Rough figures, taken from calculations and perturbed at random

approximate HSE predicts that Mg_In-Zn_In in InP has a binding energy of the complex (Mg_In (q = -1) + Zn_In (q = -1) + 2 h⁺ → (Mg_In–Zn_In) (q = 0), isolated defects minus complex) of -0.41 eV.
approximate HSE gives Si on Sb's site next to a vacancy of Sb in zinc-blende GaSb in F-43m (remark: Si_Sb–v_Sb can rearrange into a lower defect; v_Sb can rearrange into a lower defect) a binding energy of the complex (E_F at midgap, isolated defects minus complex) of 0.29 eV.
approximate HSE gives Hf_Zr-Nb_Zr in monoclinic ZrO2 in P21/c, monoclinic a binding energy of the complex (Hf_Zr (q = 0) + Nb_Zr (q = -1) → (Hf_Zr–Nb_Zr) (q = -1), isolated defects minus complex) of -0.59 eV.
approximate HSE predicts that B_C-P_Si in zinc-blende SiC has a binding energy of the complex (neutral defects, isolated defects minus complex) of 2.68 eV.
approximate HSE predicts that F_O-Zr_Y in cubic Y2O3 in Ia-3, cubic has a binding energy of the complex (F_O (q = 0) + Zr_Y (q = +1) → (F_O–Zr_Y) (q = +1), isolated defects minus complex) of -0.17 eV.
approximate HSE gives Sc on Mg's site next to interstitial H in MgO in Fm-3m a binding energy of the complex (Sc_Mg (q = +1) + H_i (q = +1) → (Sc_Mg–H_i) (q = +2), isolated defects minus complex) of -0.1 eV.
approximate HSE gives Al_C-Ge_C in diamond (C) a binding energy of the complex (neutral defects, isolated defects minus complex) of -0.34 eV.
approximate HSE gives La_Hf-V_O in polar orthorhombic HfO2 in Pca21, orthorhombic a binding energy of the complex (La_Hf (q = -1) + V_O (q = -2) → (La_Hf–V_O) (q = -3), isolated defects minus complex) of 0.45 eV.
approximate HSE predicts that B_Si-Mg_Si in β-Si3N4 has a binding energy of the complex (B_Si (q = -1) + Mg_Si (q = -2) → (B_Si–Mg_Si) (q = -3), isolated defects minus complex) of -1.31 eV.
approximate HSE predicts that In_Ga-V_N in GaN has a binding energy of the complex (In_Ga (q = 0) + V_N (q = +3) → (In_Ga–V_N) (q = +3), isolated defects minus complex) of -0.37 eV.
approximate HSE predicts that C on O's site next to Hf on Si's site in α-quartz SiO2 in P3221 has a binding energy of the complex (C_O (q = 0) + Hf_Si (q = 0) → (C_O–Hf_Si) (q = 0), isolated defects minus complex) of -0.48 eV.
approximate HSE gives Y_Al-Zn_Al in AlN a binding energy of the complex (Y_Al (q = 0) + Zn_Al (q = 0) → (Y_Al–Zn_Al) (q = 0), isolated defects minus complex) of 0.22 eV.
approximate HSE predicts that Li on Zn's site next to a vacancy of Zn in wurtzite ZnO in P63mc (remark: Li_Zn–v_Zn(+1) can rearrange into a lower defect; a level of Li_Zn(0) may be missing; Li_Zn probably holds its hole too weakly here) has a binding energy of the complex (Li_Zn (q = 0) + V_Zn (q = +1) → (Li_Zn–V_Zn) (q = +1), isolated defects minus complex) of 0.99 eV.
approximate HSE predicts that Al on Sc's site next to a vacancy of Sc in cubic Sc2O3 in Ia-3 has a binding energy of the complex (neutral defects, isolated defects minus complex) of 0.36 eV.
approximate HSE gives N_Te-H_i in ZnTe a binding energy of the complex (neutral defects, isolated defects minus complex) of 4.16 eV.
approximate HSE predicts that Y_Ca-V_F in CaF2 in Fm-3m, cubic has a binding energy of the complex (neutral defects, isolated defects minus complex) of 1.53 eV.
approximate HSE predicts that Al_Zr-C_O in HfZrO4 in Pc, monoclinic (compositionally ordered alloy) has a binding energy of the complex (neutral defects, isolated defects minus complex) of 3.49 eV.
approximate HSE gives P_Si-P_Si in sinoite (Si2N2O) a binding energy of the complex (P_Si (q = +1) + P_Si (q = +1) → (P_Si–P_Si) (q = +2), isolated defects minus complex) of -0.75 eV.
approximate HSE predicts that N_O-Zn_Ga in InGaZnO4 in P2/m, monoclinic (compositionally ordered alloy) has a binding energy of the complex (E_F at the CBM, isolated defects minus complex) of -0.28 eV.
approximate HSE gives Si on La's site next to interstitial H in hexagonal La2O3 in P-3m1 a binding energy of the complex (neutral defects, isolated defects minus complex) of 2.98 eV.
approximate HSE predicts that N_O-Si_Al in α-Al2O3 has a binding energy of the complex (neutral defects, isolated defects minus complex) of 5.79 eV.
approximate HSE gives Sb_Sn-V_Sn in rutile SnO2 (remark: the host may rearrange around Sb_Sn–v_Sn(0); Sb_Sn–v_Sn can rearrange into a lower defect; v_Sn(0) can rearrange into a lower defect; the host may rearrange around v_Sn(0); v_Sn can rearrange into a lower defect) a binding energy of the complex (neutral defects, isolated defects minus complex) of 2.3 eV.
approximate HSE predicts that Al on B's site next to Mg on B's site in h-BN in P63/mmc (remark: Al_B–Mg_B(0) has rearranged away from the named sites) has a binding energy of the complex (neutral defects, isolated defects minus complex) of 1 eV.
approximate HSE gives B_Si-Pt_Si in Si a binding energy of the complex (B_Si (q = -1) + Pt_Si (q = 0) → (B_Si–Pt_Si) (q = -1), isolated defects minus complex) of -0.3 eV.